Predictions of a model fitted to DFT for materials that may not exist.

compound	space group	system	theory	remark	result
amorphous As40Se60	-	-	ML-r²SCAN+D3	a learned potential made the glass	estimated gap without tail states 1.69 eV
CaₓPb₁₋ₓZrO₃ (x = 0.5)/BaₓCa₁₋ₓZrO₃ (x = 0.5), coherently strained to (001)-oriented NdScO₃	-	-	an ML model of a dielectric-dependent hybrid+SOC	this method failed a lab check	electron barrier from the first layer into the second -0.34 eV
monoclinic Co₁₀Ni₅Ge₃Pt₁₈	Cm	-	ML-DFT (r2SCAN)	-	shear modulus 81 GPa
orthorhombic CdAlAsTe	Pca2₁	-	ML-DFT (r2SCAN)	without LO-TO splitting	highest zone-center phonon 348 cm-1
NiP/AlN (0001) interface	-	-	ML-DFT (r2SCAN)	-	interface energy 1.99 J/m²
hexagonal Y₃Fe₃AgPdNO (10-10)	P-62m	-	ML-DFT (r2SCAN)	-	surface energy 1.46 J/m2
Ca2RuGa	R3m	-	ML-DFT (r2SCAN)	-	shear modulus 12.2 GPa
orthorhombic ScInS₃	Cmc2₁	In-site Zr	ML-r²SCAN+rVV10 with HSE06 band edges	further charges may be stable	transition level above valence band (0/-1) 2.21 eV
orthorhombic Ca₅Se₄O (105)	Immm	from the bulk band edges	ML-r²SCAN+rVV10	-	ionization potential 4.70 eV
Mn3NbTe4	P-43m	(100) surface	ML-r²SCAN+rVV10	-	ionization potential 4.83 eV
monoclinic Fe₃PdSb₈ (110)	P2/m	-	ML-RPBE	-	adsorption energy of CO by RPBE -1.01 eV
Fm-3m Cu (100) deposited on Fm-3m Cu (111), lattice match 4	-	-	ML-r²SCAN+rVV10	this method failed a lab check	work of separation 3.50 J/m²
MoU	I41/amd	-	ML-DFT (r2SCAN)	-	resistivity at 300 K 36.8 μΩ cm
orthorhombic Pt₃YGa₄	Fmm2	-	ML-DFT (r2SCAN)	-	bulk modulus 136 GPa
hexagonal Sr₄Ca₃Al₅ (10-10)	P6₃/mmc	-	ML-r²SCAN+rVV10	-	work function 2.72 eV
monoclinic Ge₄Se₃S₅	P2₁/c	S-site Br	ML-r²SCAN+rVV10 with HSE06 band edges	further charges may be stable	transition level above valence band (+1/0) 1.58 eV
monoclinic BaAl₄O₇ (111)	C2/c	from the bulk band edges	ML-DFT (r2SCAN)	-	ionization potential 5.98 eV
Sr2AuRh2	C2/c	-	ML-DFT (r2SCAN)	-	plasma frequency 2.57 eV
zinc indium gallium oxide glass (In/(Zn+In+Ga) = 0.31, Ga/(Zn+In+Ga) = 0.1)	-	-	ML-DFT (r2SCAN)	a learned potential made the glass	static dielectric constant 13.8
4H-SiC–Ti₀.₉B₀.₁O₁.₁₉Sb₀.₅₁ interface	-	-	ML-r²SCAN with hybrid band edges	a learned potential made the glass; this method failed a lab check	electron barrier -0.19 eV
tetragonal Co₅P₄ (110)	I4/m	-	ML-RPBE	-	adsorption energy of H by RPBE -0.03 eV
R-3m RbLuO₂ (10-14)/C2/c Ta₂O₅ (110) interface	-	-	ML-r²SCAN+rVV10 with HSE06 band edges	-	valence offset (film less substrate) 0.71 eV
orthorhombic BaCaGe (001)	Pnma	from the bulk band edges	ML-DFT (r2SCAN)	-	ionization potential 2.16 eV
rhombohedral Sr₇Sb₂O₁₂	R32	-	ML-DFT (r2SCAN)	-	bulk modulus 95 GPa